crystal & space group & method & DOS at the Fermi level [per eV per atom] \\
\hline
Y2ScAlN & P4/mmm & ML-DFT-r2SCAN & 0.47 \\
La8Mo4N & R-3m & ML-DFT-r2SCAN & 0.8 \\
ZrNbCu2Si4 & P4mm & ML-DFT-r2SCAN & 0.17 \\
Ti₂IrPdCu₂Ga₂ & P4̄m2, tetragonal & ML-DFT-r2SCAN & 0.62 \\